Rough figures, taken from calculations and perturbed at random

## 4H-SiC (space group P63mc), B on C's site next to interstitial C
approximate HSE06 results
remark: B_C–C_i(+1) has rearranged away from the named sites
binding energy (positive if they attract) (B_C(-1) + C_i(+2) → B_C–C_i(+1)): 3.83 eV

## hexagonal tungsten disulfide (space group P6₃/mmc), Mn diffusing interstitially, bulk 2H, 2+ charge state, unpaired electrons: 5
approximate HSE06 results
migration barrier (within the (0 0 1) plane): 0.57 eV

## α-alumina (space group R-3c), C_O-Cuᵢ pair
approximate HSE06 results
remark: the host may rearrange around C_O–Cu_i(-3); the host may rearrange around Cu_i(-1); a level of C_O–Cu_i may be missing
binding energy (positive if they attract) (C_O(-2) + Cu_i(-1) → C_O–Cu_i(-3)): 1.01 eV

## cubic yttrium oxide (space group Ia-3), Co diffusing interstitially, bixbyite, 1+ charge state, unpaired electrons: 2
approximate HSE06 results
migration barrier (in all three dimensions): 1.7 eV

## zinc-blende CdTe (space group F-43m), Na on Cd's site next to a vacancy of Cd
approximate HSE06 results
binding energy (positive if they attract) (Fermi level at the valence band's top): 0.38 eV

## monoclinic IGZO (space group P2/m), Li_Zn-Zn_Ga pair, modeled as an ordered alloy
approximate HSE06 results
transition level above valence band (+1/0): 0.85 eV

## zinc blende gallium arsenide (space group F-43m), N_As-Sn_Ga pair
approximate HSE06 results
binding energy (positive if they attract) (between neutral defects): -0.34 eV

## monoclinic HZO (space group Pc), Ge diffusing interstitially, ordered ferroelectric, neutral charge state
approximate r2SCAN results
migration barrier (along [0 0 1]): 1.68 eV

## hafnon (hafnium silicate), F_O-Va_Hf pair
approximate HSE06 results
remark: F_O–v_Hf(-5) has rearranged away from the named sites; the host may rearrange around F_O–v_Hf(-5); F_O–v_Hf(-5) may not be converged; the host may rearrange around F_O(-1); v_Hf(-4) may not be converged
binding energy (positive if they attract) (F_O(-1) + v_Hf(-4) → F_O–v_Hf(-5)): -0.93 eV

## diamond-cubic Ge (space group Fd-3m), Sb on Ge's site next to Sb on Ge's site
approximate HSE06 results
binding energy (positive if they attract) (Fermi level at mid-gap): -0.12 eV

## c-silicon, C_Si-Niᵢ pair
approximate HSE06 results
binding energy (positive if they attract) (between neutral defects): -0.24 eV

## sinoite (disilicon dinitride oxide), B_Si-Va_O pair
approximate HSE06 results
transition level above valence band (0/-1): 3.9 eV

## rhombohedral lanthanum aluminate (space group R-3c), Ni diffusing interstitially, rhombohedral, 2+ charge state
approximate HSE06 results
remark: At the highest saddle the closed shell isn't the lowest electronic state; If the spin changes on the way, to 2 unpaired electrons, the barrier in r2SCAN could be as low as 2.36 eV; If the spin changes on the way, to 2 unpaired electrons, the barrier in HSE06 could be as low as 2.08 eV
migration barrier (along [1 2 -1]): 2.9 eV

## cubic indium oxide (space group Ia-3), Pd diffusing interstitially, bixbyite, 2+ charge state, unpaired electrons: 2
approximate r2SCAN results
remark: The lowest form's or the saddle's largest moves, in the smaller cell and then in HSE06, add up to over 0.8 Å, so HSE06's value is less sure; If the spin changes on the way, to 0 unpaired electrons, the barrier in r2SCAN could be as low as 1.35 eV; If the spin changes on the way, to 0 unpaired electrons, the barrier in HSE06 could be as low as 1.25 eV
migration barrier (in all three dimensions): 1.48 eV

## molybdenite (molybdenum disulfide) (space group P6₃/mmc), Se_S-Va_Mo pair
approximate HSE06 results
binding energy (positive if they attract) (Se_S(0) + v_Mo(-2) → Se_S–v_Mo(-2)): 0.04 eV

## tetragonal tin dioxide (space group P4₂/mnm), Fe diffusing interstitially, rutile, 3+ charge state, unpaired electrons: 5
approximate r2SCAN results
migration barrier (along [0 0 1]): 0.63 eV